Crystal & Symmetry & Method & Remark & Result \\
\hline
amorphous As8Ge16Se7Te69 & - & ML-r2SCAN+rVV10 & a learned potential made the glass & Young's modulus of elasticity 18.9 GPa \\
Al2V9InO27 (aluminum vanadium indium oxide) & P2/m & ML-r2SCAN & - & low-frequency dielectric constant 15.7 \\